Estimated by a model fitted to DFT

## P-3m1 Ba5Nb4O15(0001) on Pnma K2SO4(100)
estimated r2SCAN+rVV10 results
interface separation energy: 0.69 J/m2

## B1 HoN(100)/wolframite-type ZnWO4(111) stack
estimated r2SCAN+rVV10 results
interface separation energy: 1.14 J/m2